Machine-learning estimates, not calculations

TiAl(101) on Ta2Si(101) (CuAl2 structure); surrogate r2SCAN+rVV10 (remark: this method has passed no lab check, and failed one on pairs that react); work of separation: 3.7 J/m²
Pm-3m ScAl3(110) on P-4m2 AlInP2(112) [zincblende (110)]; surrogate r2SCAN+rVV10 (remark: this method failed a lab check: work of separation); work of separation: 1.8 J/m²
Fm-3m La(111) on Pmc21 InGaN2(010) [wurtzite (10-10)]; surrogate r2SCAN+rVV10 (remark: this method failed a lab check: work of separation); work of separation: 3.1 J/m²
P63/mmc CuS(0001) on P63mc GaN(0001)B; surrogate r2SCAN+rVV10 (remark: this method failed a lab check: work of separation); work of separation: 2.2 J/m²
ErSb(100) deposited on TiC(100); surrogate r2SCAN+rVV10; work of separation: 1.6 J/m²
La(111) bonded to ZrSi(111); surrogate r2SCAN+rVV10 (remark: this method has passed no lab check, and failed one on pairs that react); work of separation: 2.3 J/m²
BaMoO₃(100) deposited on cubic CdS(100); surrogate r2SCAN+rVV10 (remark: this method failed a lab check: work of separation); work of separation: 1.5 J/m²
TaO₂(110) deposited on AgScSe₂(101̄2); surrogate r2SCAN+rVV10 (remark: this method failed a lab check: work of separation); work of separation: 0.9 J/m²
YN(100) deposited on RuGa₂(001); surrogate r2SCAN+rVV10; work of separation: 1.6 J/m²
PtGe(011) deposited on CoPt(101); surrogate r2SCAN+rVV10; work of separation: 2.5 J/m²
NaInS₂(101̄4) deposited on CuInS₂(110); surrogate r2SCAN+rVV10; work of separation: 0.6 J/m²
Re(0001) deposited on RhF₃(011̄2); surrogate r2SCAN+rVV10 (remark: this method failed a lab check: work of separation); work of separation: 2.1 J/m²